Q: What does ML-r2SCAN+rVV10 with HSE06 band edges give for Li at the Sr position (Li_{Sr}) in trigonal NaSrAs (P321) (remark: further charges may be stable)?
A: The acceptor level (0/−) above E_v is 0.16 eV.

Q: What does ML-DFT-HSE06 give for Li on Cd's site in CdZn4Te4S (Imm2) (remark: further charges may be stable)?
A: The acceptor level (0/−) above E_v is 0.03 eV.

Task: estimate the ML-DFT-HSE06 result for B at the P position (B_{P}) in hexagonal ordered Sr0.5Ca0.5P (P-62m) (remark: further charges may be stable).
Answer: acceptor level (0/−) above E_v 0.88 eV

Q: What does ML-DFT-HSE06 give for C at the O position (C_{O}) in triclinic Ba2P2TeO9 (P-1) (remark: further charges may be stable)?
A: The acceptor level (0/−) above E_v is 2.84 eV.

Task: estimate the ML-r2SCAN with HSE06 band edges result for an O self-interstitial (O_{i}) in triclinic barium magnesium pyrophosphate (P-1) (remark: further charges may be stable).
Answer: acceptor level (0/−) above E_v 2.75 eV

Q: What does ML-DFT-HSE06 give for Ge at the As position (Ge_{As}) in tetragonal Ta4Co5As5 (I-4) (remark: further charges may be stable)?
A: The acceptor level (0/−) above E_v is 1.00 eV.

Task: estimate the ML-DD-RSH-CAM result for Cl on the H site (Cl_{H}) in monoclinic C5H7Cl3O (P2_1/c) (remark: further charges may be stable).
Answer: acceptor level (0/−) above E_v 5.87 eV

Task: estimate the ML-DFT-HSE06 result for an Ag self-interstitial (Ag_{i}) in cubic Dy3Ag3As4 (I-43d) (remark: further charges may be stable; 4f levels left out).
Answer: acceptor level (0/−) above E_v 1.20 eV

Task: estimate the ML-DFT-HSE06 result for Al at the N position (Al_{N}) in orthorhombic BaSr2MoN4 (Pmn2_1) (remark: further charges may be stable).
Answer: acceptor level (0/−) above E_v 2.25 eV

Task: estimate the ML-r2SCAN+rVV10 with HSE06 band edges result for Bi on S's site in BiAuS2 (P3m1) (remark: further charges may be stable).
Answer: acceptor level (0/−) above E_v 0.40 eV

Task: estimate the ML-r2SCAN with HSE06 band edges result for As at the S position (As_{S}) in orthorhombic TlBeScS3 (Cmcm) (remark: further charges may be stable).
Answer: acceptor level (0/−) above E_v 0.66 eV

Q: What does ML-r2SCAN with HSE06 band edges give for Ni at the Hg position (Ni_{Hg}) in monoclinic Ag4HgGe2S7 (Cc) (remark: further charges may be stable)?
A: The acceptor level (0/−) above E_v is 1.41 eV.

Task: estimate the ML-DFT-HSE06 result for a N self-interstitial (N_{i}) in orthorhombic BeCN2 (Pbcm) (remark: further charges may be stable).
Answer: acceptor level (0/−) above E_v 1.76 eV

Q: What does ML-r2SCAN+rVV10 with HSE06 band edges give for Te at the Sb position (Te_{Sb}) in cubic aluminum antimonide (F-43m) (remark: further charges may be stable)?
A: The acceptor level (0/−) above E_v is 1.73 eV.

Q: What does ML-r2SCAN with HSE06 band edges give for Mg at the Y position (Mg_{Y}) in tetragonal yttrium oxyfluoride (P4/nmm) (remark: further charges may be stable)?
A: The acceptor level (0/−) above E_v is 1.33 eV.

Q: What does ML-r2SCAN+rVV10 with HSE06 band edges give for Hf at the Ga position (Hf_{Ga}) in tetragonal silver gallium selenide (I-42d) (remark: further charges may be stable)?
A: The acceptor level (0/−) above E_v is 1.67 eV.

Task: estimate the ML-r2SCAN+rVV10 with HSE06 band edges result for N on Te's site in Sc2TeSe2 (Immm) (remark: further charges may be stable).
Answer: acceptor level (0/−) above E_v 0.00 eV

Task: estimate the ML-DFT-HSE06 result for an As vacancy defect (Vac_{As}) in rhombohedral ZnInAsTe (R3m) (remark: further charges may be stable).
Answer: acceptor level (0/−) above E_v 0.82 eV

Q: What does ML-DD-RSH-CAM give for Mg at the La position (Mg_{La}) in monoclinic lanthanum disilicate (C2/m) (remark: further charges may be stable)?
A: The acceptor level (0/−) above E_v is 2.40 eV.

Q: What does ML-DFT-HSE06 give for a Zn self-interstitial (Zn_{i}) in orthorhombic ordered Zn0.5Mg0.5S (Pna2_1) (remark: further charges may be stable)?
A: The acceptor level (0/−) above E_v is 3.78 eV.

Q: What does ML-r2SCAN with HSE06 band edges give for Tl at the Bi position (Tl_{Bi}) in monoclinic CuBiTeS (Cc) (remark: further charges may be stable)?
A: The acceptor level (0/−) above E_v is 0.12 eV.

Q: What does ML-DD-RSH-CAM give for Li at the Zn position (Li_{Zn}) in monoclinic ordered ZnSnAs1.5P0.5 (C2) (remark: further charges may be stable)?
A: The acceptor level (0/−) above E_v is 0.00 eV.

Task: estimate the ML-r2SCAN with HSE06 band edges result for an As vacancy defect (Vac_{As}) in monoclinic As5P11 (Cm) (remark: further charges may be stable).
Answer: acceptor level (0/−) above E_v 0.39 eV

Task: estimate the ML-DFT-HSE06 result for a Sr vacancy defect (Vac_{Sr}) in monoclinic Rb3Sr2H13OsPt2 (Cc) (remark: further charges may be stable).
Answer: acceptor level (0/−) above E_v 1.04 eV